Estimated by a model fitted to DFT

At the ML-estimated hybrid DFT (HSE06) level, the Nb–I complex (Nb_Ti–I_O) in anatase TiO2 (I4_1/amd) shows a binding energy (positive if they attract) (Fermi level at mid-gap) of -0.24 eV.